Machine-learning estimates, not calculations

Within ML-predicted HSE06, the Sn-on-Al substitution next to Sn on the Al sublattice in α-Al2O3 is found to have a binding energy, neutral complex from neutral partners of 1.2 eV.

Within surrogate HSE06, one Ga atom in place of a host N atom in the first coordination shell of Y occupying one Ga site in wurtzite GaN [P63mc] is found to have a binding energy of the pair in charge state -2 of -0.12 eV.

The As_B substitutional defect next to one S atom in place of a host As atom in cubic BAs [F-43m] was studied in ML-HSE06, where its binding energy when E_F lies at the conduction band's bottom equals 1.58 eV.

Within ML-predicted HSE06, interstitial carbon beside germanium at an oxygen site in tetragonal GeO2 is found to have a binding energy (positive if they attract) (Ge_O(-1) + C_i(+1) → Ge_O–C_i(0)) of 2.78 eV.

Within ML-HSE06, a complex of a Fe_Hf substitution and a Cu_i interstitial in monoclinic HfO2 is found to have a binding energy (positive if they attract) (Fe_Hf(-2) + Cu_i(+1) → Fe_Hf–Cu_i(-1)) of 1.29 eV.

Mn occupying one Zr site and the P_O substitutional defect side by side in ZrSiO4 [I41/amd] was studied in ML-estimated HSE06, where its neutral binding energy equals 2.13 eV.

A nearest-neighbor pair of interstitial beryllium and a carbon atom occupying an arsenic site in zinc-blende GaAs was studied in ML-predicted HSE06, where its binding energy for all-neutral constituents equals 1.82 eV.

Y on Hf's site next to interstitial Li in HfZrO4 [Pc] (an ordered alloy) was studied in ML-HSE06, where its equilibrium binding energy at the host's own trapped hole's level equals -0.03 eV.

The nearest-neighbour pair of the Sc_B substitutional defect and Si substituting for B in cubic BN was studied in ML-HSE06, where its neutral-state association energy equals 0.39 eV.

Se on O's site next to interstitial Cu in rhombohedral LaAlO3 was studied in ML-HSE06, where its binding energy of the complex formed via Se_O(+4) + Cu_i(+3) → Se_O–Cu_i(+7) equals -1.43 eV.

Within ML-estimated HSE06, a nearest-neighbor pair of a Sr atom occupying a Si site and a S atom occupying an O site in α-quartz SiO2 is found to have a binding energy associated with S_O(+1) + Sr_Si(+1) → S_O–Sr_Si(+2) of 5.12 eV.

The nearest-neighbour configuration of K at a site normally held by Zn and the Re-on-Zn substitution in wurtzite ZnO was studied in ML-predicted HSE06, where its binding energy (positive if they attract) (K_Zn(-1) + Re_Zn(+1) → K_Zn–Re_Zn(0)) equals 0.56 eV.

Within surrogate HSE06, a Fe_i interstitial beside Pt substituting for Si in diamond cubic Si [Fd-3m] is found to have a binding energy (positive if they attract) (Pt_Si(0) + Fe_i(+1) → Pt_Si–Fe_i(+1)) of 0.71 eV.

Within ML-HSE06, the complex formed by a vanadium substitutional on Si and a Be substitutional on Si in 4H-silicon carbide is found to have a complex binding energy for (Be_Si-vanadium_Si)[3-] from Be_Si[2-] + vanadium_Si[1-] (positive means attraction) of -0.84 eV.

One Al atom in place of a host In atom directly beside one Mn atom in an interstitial position in bixbyite In2O3 was studied in surrogate HSE06, where its reaction energy gain for Al_In(0) + Mn_i(+1) → Al_In–Mn_i(+1) equals 0.51 eV.

The Si_Al-Fe_i complex in wurtzite AlN [P63mc] was studied in ML-predicted HSE06, where its binding energy for E_F pinned at mid-gap equals -0.5 eV.

Within ML-HSE06, the nearest-neighbour configuration of a single O vacancy and the Li_Ce substitutional defect in fluorite CeO2 is found to have a complex binding energy for total charge 0 of 1.46 eV.

Within ML-predicted HSE06, a complex of Ge in place of one Mg atom and the Mg vacancy in rock-salt MgO is found to have a binding energy (positive if they attract) (between neutral defects) of 8.7 eV.

In on Ga's site next to Se on P's site in zinc-blende GaP was studied in surrogate HSE06, where its binding energy of the pair in charge state +1 equals 0.03 eV.

The Be_Si-F_N pair in orthorhombic Si2N2O was studied in ML-estimated HSE06, where its binding energy for all-neutral constituents equals 7.46 eV.

One Mg atom in place of a host Sn atom with H at an interstitial site as its nearest neighbour in litharge-type SnO was studied in ML-HSE06, where its charge-conserving binding energy for Mg_Sn(0) + H_i(+1) → Mg_Sn–H_i(+1) equals 0.31 eV.

A nearest-neighbor pair of interstitial N and N replacing an O atom in monoclinic ZrO2 was studied in estimated HSE06, where its binding energy of the pair in charge state -3 equals -0.41 eV.

A phosphorus atom occupying a cadmium site beside aluminum on the cadmium site in zinc-blende CdTe was studied in estimated HSE06, where its energy lowering upon pairing, Al_Cd(+1) + P_Cd(+1) → Al_Cd–P_Cd(+2) equals -0.05 eV.

Within ML-HSE06, Ti substituting for W and In substituting for W on neighbouring sites in bulk 2H-WSe2 is found to have a binding energy, neutral complex from neutral partners of 0.24 eV.